Machine-learning estimates, not calculations

## rhombohedral Ni3C (01-12) on a rhombohedral PtTe (0001) substrate
ML-predicted r²SCAN+rVV10 results
work of separation: 2.2 J/m²

## monoclinic Nb2Se (001) on a fcc Al (110) substrate
ML-predicted r²SCAN+rVV10 results
work of separation: 1.08 J/m²

## fcc Al (110) on an orthorhombic Sr3As4 (110) substrate
ML-predicted r²SCAN+rVV10 results
remark: this method failed a lab check: work of separation
work of separation: 0.94 J/m²

## fcc Au (111) on a cubic LaNi2 (111) substrate
ML-predicted r²SCAN+rVV10 results
work of separation: 2.81 J/m²

## RuAl(110) on TiSi-ended Ti5Si3(0001) (Mn5Si3 structure)
ML-predicted r²SCAN+rVV10 results
remark: this method has passed no lab check, and failed one on pairs that react
work of separation: 4.21 J/m²

## Pt (001) on a Ti-terminated Ti2SC (0001) (211 MAX structure) substrate
ML-predicted r²SCAN+rVV10 results
remark: this method has passed no lab check, and failed one on pairs that react
work of separation: 6.54 J/m²

## rhombohedral KDyS2 (10-14) on a matlockite-type PbBrF (001) substrate
ML-predicted r²SCAN+rVV10 results
work of separation: 0.5 J/m²

## tetragonal ZrAl3 (001) on a cubic ZnS (110) substrate
ML-predicted r²SCAN+rVV10 results
remark: this method failed a lab check: work of separation
work of separation: 1.1 J/m²

## K (110) on a TiAl-terminated Ti3AlN (001) (antiperovskite structure) substrate
ML-predicted r²SCAN+rVV10 results
remark: this method has passed no lab check, and failed one on pairs that react
work of separation: 0.8 J/m²

## P6/mmm YB2(10-11) on P-3m1 CaZn2As2(0001)
ML-predicted r²SCAN+rVV10 results
remark: this method failed a lab check: work of separation
work of separation: 1.59 J/m²

## La (001) on a Nb2C (01−12) (anti-CdI2 structure) substrate
ML-predicted r²SCAN+rVV10 results
remark: this method has passed no lab check, and failed one on pairs that react
work of separation: 2.73 J/m²

## cubic TiC (100) on a rhombohedral NaTlO2 (10-14) substrate
ML-predicted r²SCAN+rVV10 results
remark: this method failed a lab check: work of separation
work of separation: 0.75 J/m²

## tetragonal Ca2ZnN2 (001) on a tetragonal PtS (110) substrate
ML-predicted r²SCAN+rVV10 results
work of separation: 1.27 J/m²

## Pm-3m ScPt(110) on Fm-3m LiI(111)
ML-predicted r²SCAN+rVV10 results
remark: this method failed a lab check: work of separation
work of separation: 0.64 J/m²

## monoclinic Ta2O5 (100) on an orthorhombic BiVO4 (010) substrate
ML-predicted r²SCAN+rVV10 results
work of separation: 1.47 J/m²

## Pmn21 Cu2CdGeS4(010) on F-43m ZnS(111)A
ML-predicted r²SCAN+rVV10 results
work of separation: 0.54 J/m²

## cubic ThN (100) on a tetragonal W5Si3 (110) substrate
ML-predicted r²SCAN+rVV10 results
work of separation: 2.47 J/m²

## α-Pa (110) on a cubic SrMg (110) substrate
ML-predicted r²SCAN+rVV10 results
work of separation: 1.79 J/m²

## cubic NdB6 (111) on a fcc Ag (110) substrate
ML-predicted r²SCAN+rVV10 results
work of separation: 1.41 J/m²

## orthorhombic Sr3Sn2O7 (100) on a zinc-blende BeTe (100) substrate
ML-predicted r²SCAN+rVV10 results
work of separation: 1.71 J/m²

## P63/mmc Ti2AlC(0001) on Imma BaAg2(011)
ML-predicted r²SCAN+rVV10 results
work of separation: 2.08 J/m²

## scheelite CaWO4 (001) on a SiO2 (001) [P43212] substrate
ML-predicted r²SCAN+rVV10 results
work of separation: 2.3 J/m²

## PbFCl-type LaSF (101) on an orthorhombic FeP2 (101) substrate
ML-predicted r²SCAN+rVV10 results
work of separation: 1.09 J/m²

## trigonal GeO2 (10-10) on a tetragonal KAgO (101) substrate
ML-predicted r²SCAN+rVV10 results
work of separation: 1.03 J/m²